Estimated by a model fitted to DFT

Compound; Symmetry; System; Method; Remark; Result
4H-SiC; P63mc; Se on Si's site next to Sn on C's site; surrogate hybrid DFT (HSE06); shallow levels aren't counted; charge-state transition level (2+/+) referenced to the VBM 1.93 eV
baddeleyite-type hafnium(IV) oxide; -; nickel interstitial paired with a substitutional niobium impurity at the hafnium site (Niᵢ–Nb_Hf); ML-hybrid DFT (HSE06); shallow levels aren't counted; charge-state transition level (2+/+) under the CBM 2.81 eV
α-Al2O3; R-3c; Se on O's site next to interstitial Li; ML-estimated hybrid DFT (HSE06); shallow levels aren't counted; charge-state transition level (+/−) referenced to the VBM 7.43 eV
diamond-cubic elemental silicon; -; migration of the vanadium interstitial, singly positive; estimated hybrid DFT (HSE06); -; migration barrier 1.16 eV